magnesium palladium phosphide MgPdP [#139], (112) surface by ML-GGA-PBEsol → vacuum work function 4.53 eV
cubic CoSi2(111) deposited on orthorhombic PdS2(001) by ML-r2SCAN+rVV10 with HSE06 band edges (remark: this method failed a lab check) → n-type barrier height 0.41 eV
Ag2CrO4 (silver chromate) [#62], Sb_Cr defect by an ML model of the study of a defect (r2SCAN, against HSE06's band edges) (remark: further charges may be stable) → energy of formation of the defect with the Fermi energy at the gap centre, in the growth limit that favours it 1.77 eV
a-TiO2-In2O3-HfO2-GeO2 (25.7 mol% HfO2, 17 mol% In2O3 and 12.9 mol% GeO2, balance TiO2) by ML-r2SCAN+rVV10 (remark: a learned potential made the glass) → formation energy per atom -2.86 eV atom⁻¹
C10H22O4SeSn2 [#2] by ML-HSE06 → estimated VBM–CBM gap 5.16 eV
YOs2 [P63/mmc], (10-12) surface by ML-r²SCAN → vacuum work function 3.61 eV
a-TiO2-P2O5-ZnO (16.3 mol% P2O5 and 10.5 mol% ZnO, balance TiO2) by ML-r2SCAN+rVV10 (remark: a learned potential made the glass) → ρ 3.49 g/cm3
film of Ni5Ga3 on InAlAs2(001) by ML-r²SCAN → energy per unit interface area 1.04 J/m²
Cs4CeMo3O13 [P-3m1] by ML-r2SCAN+U → bulk modulus 26.8 GPa
intermetallic SrRh2Ga2 [#70] by ML-r²SCAN → free-carrier plasma frequency 1.19 eV
ZnIn2SnAs4 [I-42m], (101) surface, from the bulk band edges by ML-r2SCAN+rVV10 → VBM depth below vacuum 4.94 eV
amorphous Ti0.6Tb0.4O1.8 on InSb by ML-r2SCAN with hybrid band edges (remark: a learned potential made the glass; this method failed a lab check; 4f levels left out) → electron tunneling barrier 2.26 eV
1L ZrSe3 in contact with IrO2(110) by ML-r2SCAN+rVV10 with HSE06 band edges (remark: this method failed a lab check) → n-type barrier height 0.40 eV
Y3Hf3Zn4N8 [R-3m] by ML-PBEsol + SOC → electrical resistivity at 300 K 28.8 μΩ·cm
Ni5Be3GeSi [#160], (11-20) surface by ML-r²SCAN → vacuum work function 5.02 eV
SrY2O4 [Pnma], (001) surface, from the bulk band edges by ML-r²SCAN → VBM depth below vacuum 5.68 eV
nickel protactinium oxide NiPa2O6 [#162] by ML-HSE06 → electronic dielectric constant 4.60
1L PtS2 in contact with Au(110) by ML-r2SCAN+rVV10 with HSE06 band edges (remark: this method failed a lab check) → n-type barrier height 0.84 eV
Sn8O8(SO4)7(SeO4) [C2] by ML-r²SCAN → bulk modulus 55 GPa
Al15Si9W3C2 [#47] by ML-GGA-PBEsol → modulus of rigidity (G) 87 GPa
intermetallic Ti5Rh2Zn4 [#55] by ML-r²SCAN → modulus of rigidity (G) 60 GPa
1L Bi2Te3 in contact with Mo(110) by ML-r2SCAN+rVV10 → unrelaxed work of adhesion 3.06 J/m²
Cd0.5Zn0.5Se/CdSe0.0625S0.9375 heterostructure, (001) orientation, at the in-plane lattice constant of ZnSe by ML-HSE06 + SOC (remark: this method failed a lab check) → conduction band offset ΔE_c (positive if lower in Zn0.5Cd0.5Se) -0.30 eV
1L TiS3 in contact with Cu(111) by ML-r2SCAN+rVV10 with HSE06 band edges (remark: this method failed a lab check) → n-type barrier height 0.19 eV